Values estimated by a neural network (not first-principles results).

1. PdNi2S4 (Fd-3m): ML-r2SCAN interband imaginary permittivity ε″ at 3 eV 9.0
2. Ca2Mg3Cu4 (Cmce): ML-r2SCAN interband imaginary permittivity ε″ at 3 eV 4.90
3. tetragonal Pd1 Sc5 Zn4 (P4/mmm): ML-r2SCAN interband imaginary permittivity ε″ at 3 eV 9.9
4. tetragonal Al4 Ca2 In3 Ni1 (P-4m2): ML-r2SCAN interband imaginary permittivity ε″ at 3 eV 18.0
5. rhombohedral Mg3 Mn1 Rh4 (R-3m): ML-r2SCAN interband imaginary permittivity ε″ at 3 eV 11.5
6. La4Rh3S8 (P-4m2): ML-r²SCAN+rVV10 interband imaginary permittivity ε″ at 3 eV 7.27
7. orthorhombic Cu2 La3 Sn3 (Cmcm): ML-r2SCAN interband imaginary permittivity ε″ at 3 eV 12.7
8. rhombohedral Co1 Ga4 Pd2 Y1 (R-3m): ML-r2SCAN interband imaginary permittivity ε″ at 3 eV 11.7
9. Pt13In9 (C2/m): ML-r2SCAN interband imaginary permittivity ε″ at 3 eV 11.0
10. tetragonal Au4 Ca2 Pd1 Si3 (P-4m2): ML-r2SCAN interband imaginary permittivity ε″ at 3 eV 8.4
11. monoclinic Ge1 Ni1 Sr1 (C2/m): ML-r2SCAN interband imaginary permittivity ε″ at 3 eV 7.03
12. rhombohedral La8 N1 Sb3 Se4 (R-3m): ML-r²SCAN+rVV10 interband imaginary permittivity ε″ at 3 eV 7.21